Rough figures, taken from calculations and perturbed at random

Hf1 O2 (space group Pca2₁), complex of lanthanum at the hafnium position and a vacancy on the oxygen sublattice (LaHf–VO)
functional: approximate HSE
charge-state transition level (-1/0) under the CBM: 1.31 eV

sapphire (Al₂O₃), complex of a vacancy on the oxygen sublattice and the hydrogen interstitial (V_O–Hᵢ)
functional: approximate HSE
remark: the atom fills the vacancy
charge-state transition level (-1/+1) under the CBM: 1.6 eV